Estimated by a model fitted to DFT

compound & method & remark & result \\
\hline
P63/mmc Ru(10-10) on P21/c La2Si2O7(001) & ML-r²SCAN+rVV10 & this method failed a lab check: work of separation & work of separation (WoS) 1.5 J m-2 \\
Mg(10-10)/ZrTe(11-20) junction & ML-r²SCAN+rVV10 & - & work of separation (WoS) 1.2 J m-2 \\
LaTe(100)/YSi(111) junction & ML-r²SCAN+rVV10 & - & work of separation (WoS) 1.3 J m-2 \\
Fm-3m Rh(111) on Pnma GeSe(001) & ML-r²SCAN+rVV10 & this method failed a lab check: work of separation & work of separation (WoS) 1.9 J m-2 \\
Zr(0001) on BaO(001) (rock salt structure) & ML-r²SCAN+rVV10 & this method failed a lab check: a work of adhesion's change between two substrates & interfacial cleavage energy 1.6 J m-2 \\
V3Sb(110)/Co2MnSn(110) junction & ML-r²SCAN+rVV10 & - & work of separation (WoS) 4.6 J m-2 \\
Cu3Au(100)/Lu(10-10) junction & ML-r²SCAN+rVV10 & - & work of separation (WoS) 3.4 J m-2 \\
Nb2O5(001)/ZrS2(0001) junction & ML-r²SCAN+rVV10 & - & work of separation (WoS) 0.2 J m-2 \\
Rb2S(111)/CaTe(100) junction & ML-r²SCAN+rVV10 & - & work of separation (WoS) 0.2 J m-2 \\
V3B2(100)/Li3TaO4(001) junction & ML-r²SCAN+rVV10 & this method failed a lab check: work of separation & work of separation (WoS) 2.3 J m-2 \\
RbAu(110)/c-BN(110) junction & ML-r²SCAN+rVV10 & - & work of separation (WoS) 0.5 J m-2 \\
Pd7Se4(100)/BaSb2O6(10-12) junction & ML-r²SCAN+rVV10 & this method failed a lab check: work of separation & work of separation (WoS) 1 J m-2 \\